Machine-learning estimates, not calculations

crystal	theory	remark	ideal work of separation [J/m2]
C2/c Pd5B2(100) on a P4/mmm FePt(001) substrate	surrogate r2SCAN+rVV10	-	4.5
Ti(0001)/Ca-terminated orthorhombic perovskite-type CaZrO3(010) stack	surrogate r2SCAN+rVV10	this method failed a lab check: a work of adhesion's change between two substrates	1.8
P6_3mc CdS(10-10) on a R-3m RbTmS2(0001) substrate	surrogate r2SCAN+rVV10	-	0.3
Li(110)/Co2Si-type Ni2Si(100) stack	surrogate r2SCAN+rVV10	this method has passed no lab check, and failed one on pairs that react	2.4
Cmce CoGe2(110) on a Pnnm CrB4(001) substrate	surrogate r2SCAN+rVV10	-	3.5
Hf(0001)/anti-CdI2-type Ta2C(0001) stack	surrogate r2SCAN+rVV10	this method has passed no lab check, and failed one on pairs that react	4.8
Im-3m Fe(100) on a Cmc2_1 Ag5SbS4(110) substrate	surrogate r2SCAN+rVV10	this method failed a lab check: work of separation	2.4
Fd-3m LaMg2(100) on a P4/nmm PbClF(001) substrate	surrogate r2SCAN+rVV10	this method failed a lab check: work of separation	1.2
Fm-3m Ag(111) on Fm-3m Ar(110)	surrogate r2SCAN+rVV10	this method failed a lab check: work of separation	0.2
Pnnm CrB4(101) on Pmc21 AlInN2(100) [wurtzite (11-20)]	surrogate r2SCAN+rVV10	this method failed a lab check: work of separation	2.8
P2_1/c Ba2Bi2O5(100) on a C2/m Ga4GeO8(20-1) substrate	surrogate r2SCAN+rVV10	-	1.2
I-4 Ni3P(110) on a Fd-3m C(111) substrate	surrogate r2SCAN+rVV10	this method failed a lab check: work of separation	4.6
Pm-3m Ni3Si(110) on Fm-3m NaH(100)	surrogate r2SCAN+rVV10	this method failed a lab check: work of separation	2.1
Pm-3m LuPd(110) on an I-43m Li3NbO4(110) substrate	surrogate r2SCAN+rVV10	this method failed a lab check: work of separation	1.2
P6_3/mmc Zr3Al3C5(0001) on a P6_3/mmc Zr2InN(0001) substrate	surrogate r2SCAN+rVV10	-	4.2
P6/mmm NdGa2(0001) on an I-42d SiO2(110) substrate	surrogate r2SCAN+rVV10	this method failed a lab check: work of separation	2.6